Estimates for ideal, clean interfaces

[estimated r2SCAN+rVV10] InTaO₄ (1̄11) with a CoAl (110) overlayer (remark: this method failed a lab check: a work of adhesion's change between two substrates): work of separation = 1.46 J/m²
[estimated r2SCAN+rVV10] NbRh₃ (110) [Pm3̄m] on top of BaSiN₂ (010) [Cmce] (remark: this method failed a lab check: work of separation): work of separation = 1.21 J/m²